# Values estimated by a neural network for real and hypothetical materials (not first-principles results)

According to ML-r²SCAN+rVV10, a-Ge₀.₁₅As₀.₀₉P₀.₀₇Se₀.₆₉ (remark: a learned potential made the glass) has a formation energy per atom (E_form) of -0.09 eV/atom.
At the ML-DFT (r2SCAN) level, amorphous Fe71B19Ni10 (remark: a learned potential made the glass) shows a formation energy per atom (E_form) of 0.03 eV/atom.
According to ML-DFT (r2SCAN), amorphous Co68B18Al14 (remark: a learned potential made the glass) has a formation energy per atom (E_form) of -0.06 eV/atom.
According to ML-r²SCAN+rVV10, a-W₀.₅₂Si₀.₁₈N₀.₀₉H₀.₂₁ (ρ = 2.179 g/cm³) (remark: a learned potential made the glass) has a formation energy per atom (E_form) of 0.24 eV/atom.
At the ML-r²SCAN+rVV10 level, amorphous Zn60Si20W11Ge9 oxide (remark: a learned potential made the glass) shows a formation energy per atom (E_form) of -2.05 eV/atom.
According to ML-DFT (r2SCAN), amorphous Ti23W31Co21N25 (remark: a learned potential made the glass) has a formation energy per atom (E_form) of -0.36 eV/atom.
According to ML-r²SCAN+rVV10, amorphous Ge40Te36S24 (remark: a learned potential made the glass) has a formation energy per atom (E_form) of -0.06 eV/atom.
At the ML-r²SCAN+rVV10 level, a-Ti₀.₈₄Si₀.₁₆O₂ (remark: a learned potential made the glass) shows a formation energy per atom (E_form) of -3.23 eV/atom.
According to ML-r²SCAN+rVV10, amorphous Nb64Bi33Ti3 oxide (remark: a learned potential made the glass) has a formation energy per atom (E_form) of -2.49 eV/atom.
At the ML-r²SCAN+rVV10 level, a-Sn₀.₈₃Zn₀.₁₇O₁.₈₃ (remark: a learned potential made the glass) shows a formation energy per atom (E_form) of -1.72 eV/atom.
At the ML-DFT (r2SCAN) level, amorphous Mo80W13Nb7 (remark: a learned potential made the glass) shows a formation energy per atom (E_form) of 0.34 eV/atom.
At the ML-r²SCAN+rVV10 level, a-Sc₀.₇₉Zn₀.₂₁O₁.₃₉₅ (remark: a learned potential made the glass) shows a formation energy per atom (E_form) of -3.37 eV/atom.
At the ML-r²SCAN+rVV10 level, amorphous In64Zn29W7 oxide (remark: a learned potential made the glass) shows a formation energy per atom (E_form) of -1.78 eV/atom.
According to ML-r²SCAN+rVV10, a-Ag₀.₁₉Te₀.₂₉Se₀.₅₂ (remark: a learned potential made the glass) has a formation energy per atom (E_form) of 0.04 eV/atom.
According to ML-r²SCAN+rVV10, a-Ga₀.₆Mg₀.₃₂Al₀.₀₈O₁.₃₄ (remark: a learned potential made the glass) has a formation energy per atom (E_form) of -2.37 eV/atom.
At the ML-DFT (r2SCAN) level, Mo₀.₃₄Ru₀.₃Zr₀.₁₉Co₀.₁₇ metallic glass (remark: a learned potential made the glass) shows a formation energy per atom (E_form) of 0.09 eV/atom.